Estimates for ideal, clean interfaces

* tetragonal CrO2 (100) grown on tetragonal Ba2SnO4 (001): estimated r²SCAN+rVV10 (remark: this method failed a lab check: work of separation) work of separation 0.6 J/m²
* cubic YP (100) grown on rhombohedral Al2O3 (0001): estimated r²SCAN+rVV10 (remark: this method failed a lab check: work of separation) work of separation 1.4 J/m²
* Cu3Au (111) coating on tetragonal zirconia-type HfO2 (101): estimated r²SCAN+rVV10 (remark: this method failed a lab check: a work of adhesion's change between two substrates) work of separation 0.8 J/m²
* Pnnm Pd2B(010) on Pnma TlAgTe(100): estimated r²SCAN+rVV10 (remark: this method failed a lab check: work of separation) work of separation 1.4 J/m²
* hexagonal Zr5Ge3 (10-10) grown on tetragonal InGaP2 (112) [zincblende (110)]: estimated r²SCAN+rVV10 (remark: this method failed a lab check: work of separation) work of separation 2.7 J/m²
* cubic Fe (110) grown on B2 ErMg (111): estimated r²SCAN+rVV10 work of separation 3 J/m²
* cubic CdTe (100) grown on cubic SiC2N4 (110): estimated r²SCAN+rVV10 work of separation 0.3 J/m²
* Cmcm CaAg(010) on Pm-3m Pd3Sn(100): estimated r²SCAN+rVV10 work of separation 2.7 J/m²